| Formula | Space group | Theory | DOS effective mass m*_DOS (holes) [m_e] |
|---|---|---|---|
| C₃₀H₃₄Co₂N₄Se₈ | P-1 | ML-r2SCAN+rVV10 | 9.2 |
| C₁₀H₈N₂O₄Te | P-1 | ML-r2SCAN+rVV10 | 6.1 |
| bismuth sulfide chloride (BiSCl) | Pmmn | ML-r2SCAN+rVV10 | 1.48 |
| Cs₂NaAl₃Te₆As₆ | Ibam | ML-r2SCAN+rVV10 | 2.27 |
| C₁₇H₁₆Br₂N₂ | P2₁ | ML-r2SCAN+rVV10 | 8.7 |
| NaScAs₂O₇ | C2 | ML-r²SCAN | 4.6 |
| BiGeSe₄ | P-1 | ML-r2SCAN+rVV10 | 2.15 |
| Bi₂AmO₄I | P4/mmm | ML-r²SCAN | 10.6 |